Estimates, from a fitted model

ML-estimated band gap [eV]
EuCdSiSe4, 2.4
Sm2MnPtO6, 1.6
AsCu2BrO4, 2.4
K₅Zn₄Sn₅H₄Se₁₇N, 2.0
Sr₃CaTi₄O₁₂, 3.3
LaY₂CoO₆, 2.0
Li0.49Zn0.51Ge1.5Ga0.5N3, 3.4
Cs₉YSe₆ [I4/m, No. 87], 2.8